Output of a DFT surrogate for possibly hypothetical materials (not simulated directly):

In on N's site in Mg2InTaN4 (space group Pmn21) was studied in ML-r²SCAN with HSE06 band edges (remark: further charges may be stable), where its transition level above valence band (+1/0) equals 2.5 eV.
Co replacing Cd (Co(Cd)) in MgCdZn2Se4 (space group I-42m, #121) was studied in ML-r²SCAN+rVV10 with HSE06 band edges (remark: further charges may be stable), where its transition level above valence band (+1/0) equals 0.1 eV.
A vacancy on the O sublattice (V(O)) in LaGdCu2O4 (space group Pbca, #61) was studied in ML-DD-RSH-CAM (remark: further charges may be stable), where its transition level above valence band (+1/0) equals 2.4 eV.
H in an interstitial position (H(i)) in yttrium molybdate (space group Pba2, #32) was studied in ML-DD-RSH-CAM (remark: further charges may be stable), where its transition level above valence band (+1/0) equals 5.4 eV.
Within ML-DD-RSH-CAM, a native Li interstitial (Li(i)) in Li2SiN2 (space group I4/mmm, #139) (remark: further charges may be stable) is found to have a transition level above valence band (+1/0) of 5.3 eV.
Within ML-DD-RSH-CAM, Dy replacing K (Dy(K)) in Cs3KHf2O6 (space group Cmmm, #65) (remark: further charges may be stable; 4f levels left out) is found to have a transition level above valence band (+1/0) of 6.4 eV.
Within ML-DFT-HSE06, a native Dy interstitial (Dy(i)) in CaDy2O4 (space group Pna2_1, #33) (remark: further charges may be stable; 4f levels left out) is found to have a transition level above valence band (+1/0) of 5.0 eV.
Interstitial S in Fr2Rh3S4 (space group Fmmm) was studied in ML-DFT-HSE06 (remark: further charges may be stable), where its transition level above valence band (+1/0) equals 0.1 eV.
Interstitial S in HgZn2S3 (space group Cc) was studied in ML-DFT-HSE06 (remark: further charges may be stable), where its transition level above valence band (+1/0) equals 0.6 eV.
Within ML-r²SCAN with HSE06 band edges, Cu replacing La (Cu(La)) in La3ZnAlS7 (space group P6_3, #173) (remark: further charges may be stable) is found to have a transition level above valence band (+1/0) of 0.5 eV.
Within ML-r²SCAN with HSE06 band edges, Ni replacing Co (Ni(Co)) in CaMg2V2Co4O12 (space group Pc, #7) (remark: further charges may be stable) is found to have a transition level above valence band (+1/0) of 1.0 eV.
Within ML-DFT-HSE06, Sm on Sr's site in Sr3AlP3 (space group Cmce) (remark: further charges may be stable; 4f levels left out) is found to have a transition level above valence band (+1/0) of 1.8 eV.
Within ML-r²SCAN with HSE06 band edges, a native N interstitial (N(i)) in Ca4NH5 (space group P-3m1, #164) (remark: further charges may be stable) is found to have a transition level above valence band (+1/0) of 1.2 eV.
Within ML-r²SCAN with HSE06 band edges, In on Cd's site in CdIn4P4Se (space group R3m) (remark: further charges may be stable) is found to have a transition level above valence band (+1/0) of 1.3 eV.
Within ML-DFT-HSE06, F replacing Se (F(Se)) in RbCuSe4 (space group P2_12_12_1, #19) (remark: further charges may be stable) is found to have a transition level above valence band (+1/0) of 0.4 eV.
Within ML-DD-RSH-CAM, a Sr-on-In antisite (Sr(In)) in SrInF5 (space group C2/c, #15) (remark: further charges may be stable) is found to have a transition level above valence band (+1/0) of 2.4 eV.
Ni replacing Zn (Ni(Zn)) in Sr2Zn2O2SeS (space group P3m1, #156) was studied in ML-DFT-HSE06 (remark: further charges may be stable), where its transition level above valence band (+1/0) equals 0.2 eV.
Cl replacing S (Cl(S)) in Ba3SnS5 (space group I4/mcm, #140) was studied in ML-DFT-HSE06 (remark: further charges may be stable), where its transition level above valence band (+1/0) equals 2.1 eV.
A S-on-Hg antisite (S(Hg)) in HgZn3S4 (space group P-43m, #215) was studied in ML-r²SCAN with HSE06 band edges (remark: further charges may be stable), where its transition level above valence band (+1/0) equals 0.7 eV.
Within ML-r²SCAN+rVV10 with HSE06 band edges, O on As's site in Sr2MgAs2 (space group Cmc21) (remark: further charges may be stable) is found to have a transition level above valence band (+1/0) of 1.4 eV.
Within ML-r²SCAN+rVV10 with HSE06 band edges, Si replacing Al (Si(Al)) in InAl4Sb5 (space group Imm2, #44) (remark: further charges may be stable) is found to have a transition level above valence band (+1/0) of 1.4 eV.
F replacing S (F(S)) in TlS2AtO8 (space group C2/m, #12) was studied in ML-r²SCAN with HSE06 band edges (remark: further charges may be stable), where its transition level above valence band (+1/0) equals 1.3 eV.
Within ML-DD-RSH-CAM, O vacancy in MgCd2As6O18 (space group R-3m) (remark: further charges may be stable) is found to have a transition level above valence band (+1/0) of 4.2 eV.
Sn replacing Hg (Sn(Hg)) in Cu2HgSiTe4 (space group I-4, #82) was studied in ML-r²SCAN with HSE06 band edges (remark: further charges may be stable), where its transition level above valence band (+1/0) equals 0.4 eV.
Within ML-r²SCAN+rVV10 with HSE06 band edges, N replacing Ge (N(Ge)) in Li2Ge2Te3 (space group R-3m, #166) (remark: further charges may be stable) is found to have a transition level above valence band (+1/0) of 0.2 eV.
N replacing Si (N(Si)) in Ca3SiO (space group Imma, #74) was studied in ML-r²SCAN with HSE06 band edges (remark: further charges may be stable), where its transition level above valence band (+1/0) equals 0.4 eV.
Br on S's site in CaY2S4 (space group Pnma) was studied in ML-DFT-HSE06 (remark: further charges may be stable), where its transition level above valence band (+1/0) equals 2.5 eV.
Ge replacing Mg (Ge(Mg)) in β-magnesium silicide was studied in ML-DFT-HSE06 (remark: further charges may be stable), where its transition level above valence band (+1/0) equals 0.5 eV.
Within ML-r²SCAN+rVV10 with HSE06 band edges, a Te-on-Hg antisite (Te(Hg)) in CaHgTe2 (space group I-43d, #220) (remark: further charges may be stable) is found to have a transition level above valence band (+1/0) of 0.6 eV.
Within ML-DFT-HSE06, a native Ta interstitial (Ta(i)) in magnesium tantalate (space group Pbcn, #60) (remark: further charges may be stable) is found to have a transition level above valence band (+1/0) of 4.5 eV.
Within ML-r²SCAN with HSE06 band edges, a vacancy on the O sublattice (V(O)) in Sr3In2O6 (space group R-3c, #167) (remark: further charges may be stable) is found to have a transition level above valence band (+1/0) of 2.7 eV.
Within ML-DFT-HSE06, vanadium replacing Lu in YLuO3 (space group Pnma, #62) (remark: further charges may be stable) is found to have a transition level above valence band (+1/0) of 2.4 eV.